Thanks — so Cu3C has an ML-estimated shear sound velocity of 2.70 km s⁻¹, right?